A fitted model's guesses for known or invented materials.

Calculations on the (01-12) Ba3SnS4 surface in R3m, no. 160 with ML-r2SCAN+rVV10 yield a VBM depth below vacuum of 3.90 eV.
With ML-r²SCAN, we obtain for the (0001) Mg2HgS3 surface in R-3m, no. 166 a VBM depth below vacuum of 6.15 eV.
With ML-r²SCAN, we obtain for the (01-1) HfCd8Sn3S16 surface in P1, no. 1 a VBM depth below vacuum of 6.21 eV.
With ML-r²SCAN, we obtain for the (102) BiGa2AlAs4 surface in I-4, no. 82 a VBM depth below vacuum of 4.99 eV.
With ML-r²SCAN, we obtain for the (10-17) Sr3Mg2As2Se2 surface in R-3m, no. 166 a VBM depth below vacuum of 3.93 eV.
Calculations on the (001) surface of Ba2YNbO6 in I4/m with ML-r²SCAN yield a VBM depth below vacuum of 4.55 eV.
Calculations on the (001) surface of TbVO4 in I41/a with ML-r²SCAN (remark: 4f levels left out) yield a VBM depth below vacuum of 7.51 eV.
Calculations on the (010) surface of Ag2MgGeSeS3 in Pmn21 with ML-r2SCAN+rVV10 yield a VBM depth below vacuum of 5.63 eV.
With ML-r2SCAN+U, we obtain for the (11-20) LuZnBiO4 surface in R3m, no. 160 a VBM depth below vacuum of 5.26 eV.
Calculations on the (0001) Ba2SbI surface in R-3m, no. 166 with ML-r²SCAN yield a VBM depth below vacuum of 4.24 eV.
Calculations on the (24-1) Ag3In2(PO4)3 surface in C2/c, no. 15 with ML-r²SCAN yield a VBM depth below vacuum of 6.08 eV.
Calculations on the (001) Li2WO4 surface in P-1, no. 2 with ML-GGA-PBEsol yield a VBM depth below vacuum of 7.49 eV.
Calculations on the (100) surface of Li2CdSnS4 in Pmn21 with ML-r2SCAN+rVV10 yield a VBM depth below vacuum of 6.43 eV.
With ML-r²SCAN, we obtain for the (001) surface of C13H11NO3S in P-1 a VBM depth below vacuum of 5.49 eV.
Calculations on the (101) SrMgGeO4 surface in I-4, no. 82 with ML-r²SCAN yield a VBM depth below vacuum of 5.08 eV.
Calculations on the (101) PbTi2O6 surface in C2/m, no. 12 with ML-r2SCAN+rVV10 yield a VBM depth below vacuum of 7.36 eV.
With ML-r²SCAN, we obtain for the (210) ordered GeSe0.5S0.5 surface in Pnma, no. 62 a VBM depth below vacuum of 5.25 eV.
With ML-GGA-PBEsol, we obtain for the (10-10) Zr2Ag5Bi3S10 surface in P-3m1, no. 164 a VBM depth below vacuum of 5.07 eV.
Calculations on the (101) MgZnBeO3 surface in P1, no. 1 with ML-r2SCAN+D4 yield a VBM depth below vacuum of 6.10 eV.
Calculations on the (01-12) RbBiPo2 surface in R-3m, no. 166 with ML-r2SCAN+rVV10 yield a VBM depth below vacuum of 4.53 eV.
With ML-r²SCAN, we obtain for the (120) BeCaO2 surface in Pna2_1, no. 33 a VBM depth below vacuum of 4.57 eV.
Calculations on the (221) BScO3 surface in Pm-3m, no. 221 with ML-r²SCAN yield a VBM depth below vacuum of 6.60 eV.
With ML-r2SCAN+rVV10, we obtain for the (110) NaSi3As3 surface in Cmc2_1, no. 36 a VBM depth below vacuum of 4.60 eV.
With ML-r2SCAN+rVV10, we obtain for the (001) Mn4GeSe2 surface in I4/mmm, no. 139 a VBM depth below vacuum of 5.13 eV.
Calculations on the (11-20) ordered ZnTe0.2Se0.8 surface in R3m, no. 160 with ML-r²SCAN yield a VBM depth below vacuum of 5.56 eV.
Calculations on the (0001) Na4SrSb2 surface in R-3m, no. 166 with ML-r2SCAN+rVV10 yield a VBM depth below vacuum of 2.98 eV.
Calculations on the (100) TlCu2PSe3 surface in P2_13, no. 198 with ML-r²SCAN yield a VBM depth below vacuum of 5.07 eV.
Calculations on the (100) Hf3TeO8 surface in P2_1/c, no. 14 with ML-r²SCAN yield a VBM depth below vacuum of 6.09 eV.
Calculations on the (110) surface of RbI in P41 with ML-r²SCAN yield a VBM depth below vacuum of 5.64 eV.
With ML-r²SCAN, we obtain for the (411) RbScTe2 surface in I4/mcm, no. 140 a VBM depth below vacuum of 4.68 eV.
With ML-r2SCAN+rVV10, we obtain for the (100) Rb3YU2Te6 surface in C2/m, no. 12 a VBM depth below vacuum of 2.65 eV.
Calculations on the (021) surface of KOF·F2O in C2/m with ML-r2SCAN+rVV10 yield a VBM depth below vacuum of 7.29 eV.